# Approximate values from a learned model for real and hypothetical materials (not calculations)

At the ML-r²SCAN level, a (100)-oriented NiNb8O21 surface [P2/c, No. 13] shows an ionization potential (IP) of 7.29 eV.
At the ML-r2SCAN+rVV10 level, a (010)-oriented Li2Ge3Br8 surface [C2/m, No. 12] shows an ionization potential (IP) of 6.42 eV.
At the ML-r2SCAN+rVV10 level, the (010) surface of K6In2NHS5 [P1] shows an ionization potential (IP) of 3.64 eV.
At the ML-r2SCAN+rVV10 level, a (201)-oriented C11H14Cl2N2Sn surface [P-42_1c, No. 114] shows an ionization potential (IP) of 5.98 eV.
At the ML-r²SCAN level, a (010)-oriented MnSnP2 surface [Pna2_1, No. 33] shows an ionization potential (IP) of 5.22 eV.
According to ML-r²SCAN, a (10-10)-oriented calcium pyrovanadate surface [P-31m, No. 162] has an ionization potential (IP) of 6.93 eV.
According to ML-r2SCAN+rVV10, a (11-20)-oriented LiCaP surface [P6_3mc, No. 186] has an ionization potential (IP) of 3.72 eV.
At the ML-r2SCAN+U level, a (110)-oriented manganese disulphide surface [I4/m, No. 87] shows an ionization potential (IP) of 6.21 eV.
At the ML-r2SCAN+rVV10 level, a (001)-oriented ZnPTe3 surface [C2/m, No. 12] shows an ionization potential (IP) of 5.25 eV.
According to ML-r2SCAN+rVV10, a (100)-oriented LiAlSiO4 surface [P2_13, No. 198] has an ionization potential (IP) of 6.52 eV.
At the ML-r²SCAN level, the (110) surface of Cd27TeSe26 [F-43m] shows an ionization potential (IP) of 5.90 eV.
According to ML-r2SCAN+rVV10, a (100)-oriented Cs3Hf3TiAg3S11 surface [P-1, No. 2] has an ionization potential (IP) of 3.01 eV.
At the ML-r2SCAN+rVV10 level, a (023)-oriented MgSn2O5 surface [Cmcm, No. 63] shows an ionization potential (IP) of 6.86 eV.
At the ML-r²SCAN level, the (10-12) surface of CsCrTeO6 [P312] shows an ionization potential (IP) of 5.67 eV.
According to ML-r2SCAN+rVV10, the (10-13) surface of Cs2Pt [P-3m1] has an ionization potential (IP) of 2.51 eV.
At the ML-r²SCAN level, a (011)-oriented CaErAgSe2S surface [Cmcm, No. 63] (remark: 4f levels left out) shows an ionization potential (IP) of 5.45 eV.